# Values estimated by a neural network for known or invented materials (not first-principles results)

crystal, space group, method, atomization energy per atom [eV atom⁻¹]
MgAl2Lu4I8, P-3m1, ML-r2SCAN+rVV10, 3.7
Cu2GeRu3, No. 166, ML-r²SCAN, 4.9
Ge2CO2, Cmc21, ML-r2SCAN+rVV10, 5.2
CHfV2, No. 36, ML-r²SCAN, 6.3
Ba3InLiSb2Se2, No. 10, ML-r²SCAN, 3.8
Ba8Co10O30RuZr, No. 2, ML-r²SCAN, 5.2
Al5Ga2Th, No. 139, ML-r²SCAN, 3.9
AlAu6Cu2, Fmmm, ML-r²SCAN, 3.7
Rh2MoO6, Pbcn, ML-r²SCAN, 5.1
Ca4CuRh, No. 15, ML-r²SCAN, 3.1
antifluorite K2S, -, ML-r2SCAN+rVV10, 2.9
Hf7PtS4O12, R-3m, ML-r²SCAN, 7.0
BO2Rh3, No. 71, ML-r²SCAN, 5.5
As6Mg2Ni12Zn5, No. 1, ML-r²SCAN, 3.6
BaO6STe, No. 4, ML-r²SCAN, 4.6
IO8RbS2, No. 12, ML-r²SCAN, 3.9